Estimates, from a fitted model

ML-estimated low-frequency dielectric constant:
Al1 B3 O6 | 6.0
SrTi₀.₆₉Hf₀.₃₁O₃ | 126
Ga1 La1 Mg1 O4 | 18.5
Dy₂Zn₀.₀₃Cu₀.₉₇Ge₄O₁₂ | 9.5
B3 Ca4 Se10 Sm1 | 11.8
Bi1 Ga1 O4 | 16.4
Ge3 O8 Pt1 | 12.7
tetragonal Ba1 O6 Si2 Sr1 (P4mm) | 10.1